intermetallic LiHfPtGa (F$\bar{4}$3m) / ML-r2SCAN / predicted direct gap E$_g$^dir: 2.26 eV
MgCaLiGeO$_4$ (Pc) / ML-HSE06 / predicted direct gap E$_g$^dir: 4.01 eV
sodium iron fluoride NaFeF$_4$ (I4$_1$/a) / ML-HSE06 / predicted direct gap E$_g$^dir: 5.29 eV
ScGaSiO5 (P4mm) / ML-HSE06 / predicted direct gap E$_g$^dir: 5.67 eV
calcium yttrium manganese oxide CaYMnO$_4$ (Pnma) / ML-HSE06 / predicted direct gap E$_g$^dir: 3.13 eV
intermetallic Ba$_2$AuBi (Fm$\bar{3}$m) / ML-r2SCAN / predicted direct gap E$_g$^dir: 1.05 eV
cesium terbium zirconium oxide Cs$_5$TbZr$_2$O$_8$ (P1) / ML-HSE06 (remark: 4f levels left out) / predicted direct gap E$_g$^dir: 4.77 eV
Zn$_3$BN$_3$ (Pnma) / ML-r2SCAN / predicted direct gap E$_g$^dir: 1.18 eV
ordered Ba$_{1.5}$Ca$_{0.5}$MnTe$_2$Cl$_2$ (P$\bar{4}$m2) / ML-r²SCAN+rVV10 / predicted direct gap E$_g$^dir: 2.04 eV
Ho2Rb(SO4)2(TeO3)2 (P-1) / ML-HSE06 (remark: 4f levels left out) / predicted direct gap E$_g$^dir: 4.44 eV
RhSBr (F$\bar{4}$3m) / ML-HSE06 / predicted direct gap E$_g$^dir: 2.15 eV
magnesium indium oxide Mg$_2$In$_2$O$_5$ (Pna2$_1$) / ML-r²SCAN+U+rVV10 / predicted direct gap E$_g$^dir: 2.31 eV